Estimates for ideal, clean interfaces

surrogate r2SCAN+rVV10 gives the hexagonal Tc (0001)/tetragonal PbTiO3 (100) interface (remark: this method failed a lab check: work of separation) an ideal work of separation of 2 J m⁻².

surrogate r2SCAN+rVV10 predicts that the monoclinic ZrTe3 (001)/tetragonal MnIr (110) interface has an ideal work of separation of 1.8 J m⁻².

surrogate r2SCAN+rVV10 predicts that P6222 TaGe2(10-11) on Fm-3m Au(100) has an ideal work of separation of 2.48 J m⁻².

surrogate r2SCAN+rVV10 gives the orthorhombic W2C (010)/hexagonal Na3Sb (10-10) interface (remark: this method failed a lab check: work of separation) an ideal work of separation of 1.42 J m⁻².